Machine-learning estimates (not simulated directly)

Li2Zn3O4 (I-43m) / ML-r²SCAN / static k value 8.3
Ag2CdSiTe4(001) [I-42m] with a SrHCl(001) [P4/nmm] overlayer / ML-r²SCAN+rVV10 with HSE06 band edges / E_v(SrHCl) - E_v(Ag2CdSiTe4) -2.14 eV
indium tantalate (C2/c) / ML-r²SCAN / directionally averaged lattice thermal conductivity κ_l at 300 K for a monoisotopic composition (Peierls–Boltzmann equation, r2SCAN) 5.7 W/(m K)
RhO2 contact to AlSb(001) / ML-r²SCAN / specific interface energy γ_i -5.76 J/m2
Mn2GaCrS4 (P-3m1) / ML-r²SCAN / formation energy from the elements -0.89 eV atom⁻¹
Sr2Ag2O3 (Fdd2), (010) surface / ML-r²SCAN / ionization potential (IP) 4.01 eV
Mn-doped Au at 700 K / ML-r²SCAN / ΔG_seg (bulk → GB) -0.05 eV
Na2Re6N9(0001) slab (P-62m) / ML-r²SCAN / surface energy σ 0.79 J/m2
CoCrWO6 (P312) / ML-r²SCAN / shear elastic modulus 126 GPa
PdIn2S4 (P2/c) / ML-r²SCAN / estimated electronic band gap 0.62 eV
Mg6ZnIn3 (P21/m) / ML-r²SCAN / shear elastic modulus 17.1 GPa
GeAsSe(001) [Pnna] with a Na2Te(110) [Fm-3m] overlayer, fit 2 / ML-r²SCAN+rVV10 with HSE06 band edges / E_v(Na2Te) - E_v(GeAsSe) 0.70 eV
ScSb(100) [Fm-3m]/CaTe(100) [Fm-3m] / ML-r²SCAN+rVV10 with HSE06 band edges (remark: this method failed a lab check) / electron barrier height 1.11 eV
amorphous Ta0.69Bi0.31Ox / ML-r²SCAN+rVV10 (remark: a learned potential made the glass) / formation energy E_f -2.64 eV atom⁻¹
Al2Re2O9(1 1 0) slab (Cmc21) / ML-r²SCAN / E_vac − E_F 5.80 eV
Ba10Sn5Sb9(1 0 1) slab (P-42m) / ML-r²SCAN / surface energy σ 0.44 J/m2